Estimates for ideal, clean interfaces

crystal  method  remark  work of separation W<sub>sep</sub> [J/m2]
ε-Cu<sub>15</sub>Si<sub>4</sub>(110) deposited on cubic V<sub>3</sub>Sb(110)  estimated r²SCAN+rVV10  -  4.62
Fm-3m LiBr(110) on P-4m2 CdZnTe2(100) [zincblende (110)]  estimated r²SCAN+rVV10  -  0.22
perovskite LaLuO<sub>3</sub>(100) deposited on hexagonal MoSe<sub>2</sub>(0001)  estimated r²SCAN+rVV10  -  0.46
cubic TaN(100) deposited on hexagonal ZrB<sub>2</sub>(10-11)  estimated r²SCAN+rVV10  -  3.08
P63/mcm Ti5Si3(10-11) on Fm-3m Co(100)  estimated r²SCAN+rVV10  -  4.39
Ni(001)–HfO<sub>2</sub>(100) (polar orthorhombic hafnia structure) interface  estimated r²SCAN+rVV10  this method failed a lab check: a work of adhesion's change between two substrates  1.79
tetragonal Hf<sub>3</sub>Te<sub>2</sub>(001) deposited on fcc Cu(100)  estimated r²SCAN+rVV10  -  1.06
tetragonal Sn(110) deposited on monoclinic As<sub>2</sub>Se<sub>3</sub>(010)  estimated r²SCAN+rVV10  this method failed a lab check: work of separation  0.41
columbite MgNb<sub>2</sub>O<sub>6</sub>(100) deposited on rhombohedral Ga<sub>2</sub>O<sub>3</sub>(0001)  estimated r²SCAN+rVV10  -  1.83
tetragonal Mo<sub>5</sub>Si<sub>3</sub>(110) deposited on cubic MnS(100)  estimated r²SCAN+rVV10  this method failed a lab check: work of separation  1.7
hexagonal Ta<sub>5</sub>N<sub>6</sub>(0001) deposited on hexagonal SrAgP(0001)  estimated r²SCAN+rVV10  this method failed a lab check: work of separation  2.37
P63/mmc Ti(10-10) on Immm Nb3B4(001)  estimated r²SCAN+rVV10  -  4.61
monoclinic Ni<sub>3</sub>Sn<sub>4</sub>(20-1) deposited on monoclinic YTaO<sub>4</sub>(001)  estimated r²SCAN+rVV10  this method failed a lab check: work of separation  0.66
orthorhombic K<sub>2</sub>PtS<sub>2</sub>(011) deposited on orthorhombic InGaN<sub>2</sub>(100) [wurtzite (11-20)]  estimated r²SCAN+rVV10  -  0.7
tetragonal MnIr(101) deposited on tetragonal SnO(001)  estimated r²SCAN+rVV10  this method failed a lab check: work of separation  1.33
rhombohedral NaBiO<sub>3</sub>(0001) deposited on cubic GaP(110)  estimated r²SCAN+rVV10  -  0.28